Surrogate-model predictions

α-quartz SiO2 (P3221), Y on Si's site next to interstitial C by surrogate HSE -> E_b (Y_Si⁻¹ + C_i⁰ → (Y_Si–C_i)⁻¹, energy released on pairing) 0.95 eV
zinc blende GaP (No. 216), C–B complex (C_i–B_Ga) by estimated HSE -> E_b (B_Ga⁰ + C_i⁻¹ → (B_Ga–C_i)⁻¹, energy released on pairing) 1.02 eV
polar orthorhombic HfO2 (No. 29), Cr–Hf complex (Cr_i–Hf_O) by ML-estimated HSE -> E_b (Fermi level in the middle of the gap, energy released on pairing) 0.56 eV
4H-SiC (P63mc), As on C's site next to F on C's site by estimated HSE -> E_b (As_C⁺¹ + F_C⁺¹ → (As_C–F_C)⁺², energy released on pairing) 0.61 eV
sinoite (Si2N2O), Na–Mo complex (Na_Si–Mo_Si) by ML-predicted HSE -> E_b (Fermi level at the valence band maximum, energy released on pairing) 0.17 eV
monoclinic ZrO2, vacancy–Te complex (Va_O–Te_O) by ML-estimated HSE -> E_b (Te_O⁰ + Va_O⁺² → (Te_O–Va_O)⁺², energy released on pairing) 1.54 eV
β-Ga2O3, W–Ta complex (W_Ga–Ta_Ga) by ML-predicted HSE -> E_b (Ta_Ga⁺² + W_Ga⁺¹ → (Ta_Ga–W_Ga)⁺³, energy released on pairing) -0.61 eV
rutile (TiO2), Zn–Ga complex (Zn_Ti–Ga_Ti) by surrogate HSE (remark: shallow levels aren't counted) -> transition level ε(-1/-3) measured from the VBM 0.79 eV
sapphire (Al2O3), Li–Ca complex (Li_Al–Ca_Al) by ML-predicted HSE (remark: shallow levels aren't counted) -> transition level ε(-2/-3) measured from the VBM 2.53 eV
diamond cubic Si (No. 227), Pd–Ga complex (Pd_Si–Ga_Si) by surrogate HSE -> E_b (Ga_Si⁻¹ + Pd_Si⁺² → (Ga_Si–Pd_Si)⁺¹, energy released on pairing) 1.2 eV
rutile GeO2 (No. 136), vanadium interstitial migration, charge state +5 by surrogate HSE -> migration barrier 0.84 eV
α-GaN, Ti–Fe complex (Ti_Ga–Fe_Ga) by estimated HSE -> E_b (Fe_Ga⁰ + Ti_Ga⁺¹ → (Fe_Ga–Ti_Ga)⁺¹, energy released on pairing) 0.07 eV